formula  space group  method  energy separation to the next conduction band of the same spin [eV]
Ca6Mn(CN2)2N3  P21212  ML-DFT (r2SCAN)  0.03
monoclinic Sr2V2O5  Cc, No. 9  ML-r²SCAN+U  0.02
tetragonal Tl2MgMnF6  P4/mmm, No. 123  ML-r²SCAN+U  0.60
monoclinic Mn2NbP3O12  Pm, No. 6  ML-r²SCAN+U  0.12
monoclinic SrBa3IrO6  C2, No. 5  ML-DFT (r2SCAN)  0.04
CsAmReAgF12  P21/c  ML-DFT (r2SCAN)  0.01
Y3ReO8  P21/c  ML-DFT (r2SCAN)  0.01
LiScCr4O8  F-43m  ML-r²SCAN+U  0.02